Estimated by a model fitted to DFT

1. beta-gallium(III) oxide in C2/m, No. 12, molybdenum–arsenic defect pair (Mo(Ga)–As(O)): ML-HSE06 binding energy (positive if they attract) (Fermi level at mid-gap) 0.74 eV
2. wurtzite ZnO in P63mc, In on Zn's site next to Lu on Zn's site: ML-HSE06 binding energy (positive if they attract) (between neutral defects) -0.46 eV
3. tetragonal rutile tin dioxide, fluorine–silver defect pair (F(i)–Ag(Sn)): ML-HSE06 binding energy (positive if they attract) (Ag_Sn(-3) + F_i(-1) → Ag_Sn–F_i(-4)) -0.82 eV
4. gallium nitride, antimony–oxygen defect pair (Sb(Ga)–O(N)): surrogate HSE06 binding energy (positive if they attract) (O_N(+1) + Sb_Ga(+2) → O_N–Sb_Ga(+3)) -1.44 eV
5. alpha-quartz silica in P3221, No. 154, beryllium–arsenic defect pair (Be(Si)–As(Si)): ML-predicted HSE06 binding energy (positive if they attract) (As_Si(+1) + Be_Si(0) → As_Si–Be_Si(+1)) 0.58 eV
6. alpha-Al2O3 in R-3c, Cd on Al's site next to S on O's site: ML-estimated HSE06 binding energy (positive if they attract) (between neutral defects) 1.62 eV
7. polar orthorhombic hafnia in Pca21, No. 29, tin–magnesium defect pair (Sn(Hf)–Mg(Hf)): ML-estimated HSE06 binding energy (positive if they attract) (Fermi level at the conduction band's bottom) -0.31 eV
8. 2H-WSe2 in P63/mmc, K on W's site next to Nb on W's site: ML-HSE06 binding energy (positive if they attract) (K_W(0) + Nb_W(-1) → K_W–Nb_W(-1)) 0.34 eV
9. gallium antimonide, sodium–magnesium defect pair (Na(i)–Mg(Ga)): ML-estimated HSE06 binding energy (positive if they attract) (Fermi level at mid-gap) 0.33 eV
10. molybdenite (molybdenum disulphide) in P63/mmc, No. 194, tungsten–niobium defect pair (W(Mo)–Nb(Mo)): surrogate HSE06 binding energy (positive if they attract) (Nb_Mo(-1) + W_Mo(0) → Nb_Mo–W_Mo(-1)) -0.13 eV
11. monoclinic zirconium dioxide, silicon–iron defect pair (Si(O)–Fe(Zr)): surrogate HSE06 binding energy (positive if they attract) (Fe_Zr(-1) + Si_O(0) → Fe_Zr–Si_O(-1)) 1.56 eV
12. wurtzite AlN in P63mc, Sr on Al's site next to Sr on Al's site: ML-HSE06 binding energy (positive if they attract) (Sr_Al(0) + Sr_Al(+1) → Sr_Al–Sr_Al(+1)) 0.69 eV
13. zinc-blende InP in F-43m, Sb on In's site next to Y on In's site: estimated HSE06 binding energy (positive if they attract) (Sb_In(+2) + Y_In(0) → Sb_In–Y_In(+2)) 0.02 eV
14. CuAu-I ordered InGaAs2 in P-4m2, No. 115, zirconium–zirconium defect pair (Zr(In)–Zr(In)), ordered alloy phase: ML-HSE06 binding energy (positive if they attract) (Fermi level at the valence band's top) -0.25 eV
15. gallium arsenide, tantalum–scandium defect pair (Ta(Ga)–Sc(Ga)): ML-predicted HSE06 binding energy (positive if they attract) (between neutral defects) 0.1 eV
16. ceria (cerium dioxide), pair made of an interstitial vanadium atom and a gallium substitutional on cerium: estimated HSE06 binding energy (positive if they attract) (Ga_Ce(-1) + vanadium_i(+3) → Ga_Ce–vanadium_i(+2)) 1.63 eV
17. cubic Sc2O3 in Ia-3, Ta on Sc's site next to Zr on Sc's site: ML-estimated HSE06 binding energy (positive if they attract) (Ta_Sc(+1) + Zr_Sc(+1) → Ta_Sc–Zr_Sc(+2)) -0.13 eV
18. β-silicon nitride, tellurium–barium defect pair (Te(N)–Ba(Si)): surrogate HSE06 binding energy (positive if they attract) (between neutral defects) 5.41 eV
19. cubic yttria in Ia-3, No. 206, fluorine–boron defect pair (F(i)–B(Y)): ML-predicted HSE06 binding energy (positive if they attract) (B_Y(0) + F_i(-1) → B_Y–F_i(-1)) 0.5 eV
20. bromellite (beryllium oxide), fluorine–carbon defect pair (F(O)–C(Be)): surrogate HSE06 binding energy (positive if they attract) (C_Be(-2) + F_O(0) → C_Be–F_O(-2)) 4.48 eV
21. bixbyite indium(III) oxide in Ia-3, No. 206, iron–rhenium defect pair (Fe(i)–Re(In)): ML-HSE06 binding energy (positive if they attract) (between neutral defects) 0.43 eV
22. 3C-silicon carbide, manganese–boron defect pair (Mn(i)–B(C)): ML-estimated HSE06 binding energy (positive if they attract) (Fermi level at mid-gap) 1.94 eV
23. carbon in Fd-3m, No. 227, lithium–vacancy pair (v(C)–Li(C)): ML-HSE06 binding energy (positive if they attract) (Li_C(0) + v_C(0) → Li_C–v_C(0)) 7.7 eV
24. zinc telluride, copper–vacancy defect pair (Cu(i)–v(Zn)): ML-HSE06 binding energy (positive if they attract) (v_Zn(0) + Cu_i(+1) → v_Zn–Cu_i(+1)) 0.58 eV
25. hafnium silicate in I41/amd, No. 141, tungsten–sodium defect pair (W(Si)–Na(Hf)): ML-HSE06 binding energy (positive if they attract) (Na_Hf(-3) + W_Si(+1) → Na_Hf–W_Si(-2)) 1.32 eV
26. germanium, oxygen–aluminum defect pair (O(Ge)–Al(Ge)): ML-predicted HSE06 binding energy (positive if they attract) (between neutral defects) 1.75 eV
27. hexagonal boron nitride, pair made of an interstitial vanadium atom and an antimony substitutional on boron: ML-estimated HSE06 binding energy (positive if they attract) (between neutral defects) 2.96 eV
28. hexagonal lanthana in P-3m1, No. 164, sulfur–chlorine defect pair (S(O)–Cl(O)): surrogate HSE06 binding energy (positive if they attract) (between neutral defects) 0.32 eV
29. HZO in Pc, No. 7, vacancy–yttrium defect pair (v(Zr)–Y(Hf)), ordered alloy phase: estimated HSE06 binding energy (positive if they attract) (Y_Hf(0) + v_Zr(0) → Y_Hf–v_Zr(0)) 0.93 eV
30. gallium phosphide, nickel–sodium defect pair (Ni(i)–Na(Ga)): estimated HSE06 binding energy (positive if they attract) (Na_Ga(-1) + Ni_i(+1) → Na_Ga–Ni_i(0)) 1.58 eV
31. silicon, tellurium–palladium defect pair (Te(Si)–Pd(Si)): ML-HSE06 binding energy (positive if they attract) (Pd_Si(0) + Te_Si(+2) → Pd_Si–Te_Si(+2)) 0.85 eV
32. zinc-blende ZnS, antimony–nitrogen defect pair (Sb(Zn)–N(S)): estimated HSE06 binding energy (positive if they attract) (N_S(-1) + Sb_Zn(0) → N_S–Sb_Zn(-1)) 0.54 eV